Approximate values from a learned model for materials that may not exist (not first-principles results)

ML-DFT-r2SCAN run on monoclinic Mo₂SnO₇ (C2/c) finished: C13 = 49 GPa
ML-r2SCAN+rVV10 run on Ac2Yb3S8 (P-1) finished: C13 = 41 GPa
ML-DFT-r2SCAN run on Sn10BiSb7Te2 (P2/m) finished: C13 = 37 GPa
ML-DFT-r2SCAN run on Ta3Ti5NbW6 (Cmcm) finished: C13 = 164 GPa